According to ML-DFT-r2SCAN, the (201) surface of Sc-Fe compound Sc3Fe in Pnma has a work function φ of 3.18 eV. At the ML-DFT-r2SCAN level, the (041) surface of Y-Ru compound YRu3 in Cmcm shows a work function φ of 3.58 eV. At the ML-DFT-r2SCAN level, the (100) surface of PaTiAl2 in Fm-3m shows a work function φ of 3.75 eV. According to ML-DFT-r2SCAN, the (40-1) surface of Ta-Nb-W-Mn compound Ta2NbW5Mn in C2/m has a work function φ of 4.48 eV. According to ML-DFT-r2SCAN, the (101) surface of Ta-Al-Cu-Sn compound Ta5Al7CuSn in Pbcn has a work function φ of 4.38 eV. At the ML-DFT-r2SCAN level, the (110) surface of Pd-Ga compound PdGa4 in Ccce shows a work function φ of 4.28 eV. At the ML-DFT-r2SCAN level, the nickel diantimonide (211) surface in Fd-3m shows a work function φ of 4.53 eV. According to ML-DFT-r2SCAN, the (012) surface of Ca3Ag3Ga8 in Immm has a work function φ of 3.73 eV. At the ML-DFT-r2SCAN level, the (105) surface of Ti-Sn-La compound Ti3SnLa in I4mm shows a work function φ of 3.50 eV. At the ML-DFT-r2SCAN level, the (111) surface of LiGe (lithium germanide) in P2/m shows a work function φ of 3.70 eV. According to ML-DFT-r2SCAN, the (0001) surface of UMgSb (uranium magnesium antimonide) in P63/mmc has a work function φ of 2.99 eV. According to ML-DFT-r2SCAN, the TiMo2V2Co4Au2Sb (011) surface in Pmmm has a work function φ of 4.38 eV.